Estimates for ideal, clean interfaces

We ran surrogate r2SCAN+rVV10 on a La₂O₂S(011̄1)/NaErS₂(101̄4) junction and found that its work of separation is 1.06 J/m².

We ran surrogate r2SCAN+rVV10 on I41md NbP(001) on P-3m1 Ta2C(01-11) and found that its work of separation is 4.14 J/m².

We ran surrogate r2SCAN+rVV10 on a ZrRh₃(111)/BeO(0001)A junction (remark: this method failed a lab check: work of separation) and found that its work of separation is 2.04 J/m².

When a Ta₂Ni(211)/Cr₂AlC(0001) junction is calculated with surrogate r2SCAN+rVV10, the work of separation is 5.47 J/m².

When P6/mmm ThNi2(10-11) on Fd-3m LaRu2(110) is calculated with surrogate r2SCAN+rVV10, the work of separation is 3.42 J/m².

We ran surrogate r2SCAN+rVV10 on an Ag(100)/NbB(001) junction and found that its work of separation is 2.47 J/m².

We ran surrogate r2SCAN+rVV10 on Fd-3m MgCu2(100) on I-42d SiO2(100) (remark: this method failed a lab check: work of separation) and found that its work of separation is 2.2 J/m².

When a Nb(110)/Bi₂TeO₅(100) junction is calculated with surrogate r2SCAN+rVV10 (remark: this method failed a lab check: work of separation), the work of separation is 3.41 J/m².

When a Sb₂Te(0001)/CaUO₄(011̄2) junction is calculated with surrogate r2SCAN+rVV10 (remark: this method failed a lab check: work of separation), the work of separation is 0.37 J/m².

We ran surrogate r2SCAN+rVV10 on a Co₂Al₉(001)/VH₂(110) junction and found that its work of separation is 2.64 J/m².

When a ScTe(101̄3)/CaZn₂As₂(0001) junction is calculated with surrogate r2SCAN+rVV10 (remark: this method failed a lab check: work of separation), the work of separation is 1.27 J/m².

When a Pd₅B₂(100)/Ir(111) junction is calculated with surrogate r2SCAN+rVV10, the work of separation is 3.93 J/m².

We ran surrogate r2SCAN+rVV10 on a Cu(110)/YPt₂(110) junction and found that its work of separation is 3.33 J/m².

We ran surrogate r2SCAN+rVV10 on a XeF₂(101)/LaSF(101) junction and found that its work of separation is 1.09 J/m².

We ran surrogate r2SCAN+rVV10 on a Li₃P(0001)/CrBr₃(0001) junction and found that its work of separation is 0.37 J/m².

We ran surrogate r2SCAN+rVV10 on Pnma CaZrO3(010) on Fm-3m Li2S(110) and found that its work of separation is 1.22 J/m².

We ran surrogate r2SCAN+rVV10 on a hexagonal GaN(101̄0)/Li₂PdO₂(001) junction and found that its work of separation is 0.86 J/m².

When a Cu₂SnTe₃(010)/Mg₂Si(110) junction is calculated with surrogate r2SCAN+rVV10 (remark: this method failed a lab check: work of separation), the work of separation is 1.25 J/m².

When a TiAl₃(112)/Ni₃C(112̄3) junction is calculated with surrogate r2SCAN+rVV10, the work of separation is 4.28 J/m².

We ran surrogate r2SCAN+rVV10 on a cubic GaN(110)/Ca₃WO₆(010) junction and found that its work of separation is 1.92 J/m².

We ran surrogate r2SCAN+rVV10 on Cmcm CaAg(010) on R-3m LiPb(10-11) and found that its work of separation is 1.23 J/m².

We ran surrogate r2SCAN+rVV10 on Pmmn Cu3Sn(001) on Fm-3m ThP(100) and found that its work of separation is 1.62 J/m².

We ran surrogate r2SCAN+rVV10 on a LaRu₂(100)/CaGeN₂(001) junction (remark: this method failed a lab check: work of separation) and found that its work of separation is 2.97 J/m².

When Fm-3m ScN(100) on Pca21 ZrO2(100) is calculated with surrogate r2SCAN+rVV10, the work of separation is 1.68 J/m².

We ran surrogate r2SCAN+rVV10 on a NdCd(110)/Cu₃Sn(100) junction and found that its work of separation is 2.1 J/m².

We ran surrogate r2SCAN+rVV10 on a FePd(001)/FeSn(101̄0) junction and found that its work of separation is 3.45 J/m².

When a V₂AlC(0001)/CoSi(111) junction is calculated with surrogate r2SCAN+rVV10, the work of separation is 4.93 J/m².

We ran surrogate r2SCAN+rVV10 on a Sr₃SnO(110)/ScTaO₄(110) junction (remark: this method failed a lab check: work of separation) and found that its work of separation is 1.39 J/m².

We ran surrogate r2SCAN+rVV10 on a Cu(111)/ThOSe(001) junction (remark: this method failed a lab check: work of separation) and found that its work of separation is 1.01 J/m².

When a NdGa₂(101̄2)/GaSb(100) junction is calculated with surrogate r2SCAN+rVV10 (remark: this method failed a lab check: work of separation), the work of separation is 2.02 J/m².

When a NbRu(111)/AlN(101̄0) junction is calculated with surrogate r2SCAN+rVV10 (remark: this method failed a lab check: work of separation), the work of separation is 2.62 J/m².

When a NbSe₂(0001)/PtTe₂(0001) junction is calculated with surrogate r2SCAN+rVV10, the work of separation is 0.39 J/m².